A fitted model's guesses for real and hypothetical materials

Compound, Functional, Remark, Threshold shift [V]
"a-SiO2/(Eu,Y)O_x/a-HfO2 (Eu:Y = 50:50 in the interlayer)", ML-r2SCAN, a learned potential made the glass; this method failed a lab check; the HfO2 is largely crystalline, -0.417
"a-SiO2/(B,Be)O_x/a-HfO2 (B:Be = 75:25 in the interlayer)", ML-r2SCAN, a learned potential made the glass; this method failed a lab check; the HfO2 is largely crystalline, -0.054
"a-SiO2/(Be,Li)O_x/a-HfO2 (Be:Li = 50:50 in the interlayer)", ML-r2SCAN, a learned potential made the glass; this method failed a lab check; the HfO2 is largely crystalline, -0.450
"a-SiO2/(Rb,Ta)O_x/a-HfO2 (Rb:Ta = 75:25 in the interlayer)", ML-r2SCAN, a learned potential made the glass; this method failed a lab check; the HfO2 is largely crystalline, -1.589